ML-estimated hardness [Se₀.₉₉Ge₀.₀₁ (Im3̄m)] = 0.339 gigapascals

ML-estimated hardness [SmCuAgS₃ (Pnma)] = 2.45 gigapascals

ML-estimated hardness [Hf0.4Nb0.6B2] = 21.2 gigapascals